Provenance: each value below was estimated by a machine-learned model emulating the named method, and none was calculated or measured. Some random noise has been added.

The estimated HSE result for the binding energy (positive if they attract) (between neutral defects) of the complex formed by germanium-site hydrogen and silicon-site platinum in zinc-blende SiGe (an ordered alloy) is 2.3 eV.
Checked the estimated HSE binding energy (positive if they attract) (between neutral defects) for Re on Ge's site next to Sc on Si's site in zinc-blende SiGe (F-43m, an ordered alloy) and got about 1.3 eV.
With estimated HSE, the binding energy of the complex for neutral pair from neutral constituents (positive = bound) for B replacing Si next to an Ag interstitial defect in zinc-blende SiGe (ordered mixed crystal) is 1.3 eV.
The entry for the Cd_Si–Coᵢ complex in Si records the estimated HSE E_bind (neutral defects, positive = bound) as 1.7 eV.
Here the binding energy of the complex for neutral pair from neutral constituents (energy released on pairing) for Co on Ge's site next to interstitial Mn in diamond-cubic Ge (Fd-3m) is given by estimated HSE as 2.05 eV.
For a phosphorus–molybdenum defect pair (P_Ge–Mo_i) in diamond-cubic germanium, the estimated HSE pairing energy for neutral defects (positive = bound) is about 0.88 eV.
The estimated HSE value of the pairing energy (positive means attraction) for neutral defects for the complex formed by an Al substitutional and a Ru substitutional in diamond-cubic Ge (Fd-3m) is 0.1 eV.
In the case of Cu at a substitutional site paired with H at a substitutional site in α-Ge, the pair binding energy (positive if bound) for neutral defects from estimated HSE is 0.6 eV.
If you need the stepwise interstitial binding energy for a monovacancy with four Sb substituted in its first shell in diamond cubic Si (Fd-3m) with one B atom in an interstitial position attached (remark: all defects neutral), estimated HSE gives 3.6 eV.
Within estimated HSE, the complex binding energy (energy released on pairing) for neutral defects for Be_Si-Ni_Si in diamond cubic silicon (Fd-3m) comes to 0.3 eV.
In this work, the pair binding energy (neutral pair from neutral constituents, > 0 is attractive) for the $\mathrm{Mn_{i}}$-$\mathrm{Ni_{Si}}$ complex in zincblende Si$_{0.5}$Ge$_{0.5}$ (long-range-ordered alloy) at the estimated HSE level is about 1.8 eV.
